| formula | functional | result |
|---|---|---|
| monoclinic zinc pyrovanadate (110)/zircon-type tantalum borate (100) heterojunction | ML-r2SCAN+rVV10 with HSE06 band edges | ΔEv (Zn2V2O7 relative to TaBO4) -0.03 eV |
| cubic beryllium sulfide (110)/tetragonal AlGaAs2 (100) [zincblende (110)] heterojunction, coincidence cell 2 | ML-r2SCAN+rVV10 with HSE06 band edges | ΔEv (BeS relative to AlGaAs2) -1.97 eV |
| trigonal calcium iodide (0001)/cubic silicon (100) heterojunction, coincidence cell 4 | ML-r2SCAN+rVV10 with HSE06 band edges | ΔEv (CaI2 relative to Si) -1.98 eV |
| trigonal BaMg2As2 (0001)/anosovite-type tantalum(V) nitride (110) heterojunction | ML-r2SCAN+rVV10 with HSE06 band edges | ΔEv (BaMg2As2 relative to Ta3N5) 1.22 eV |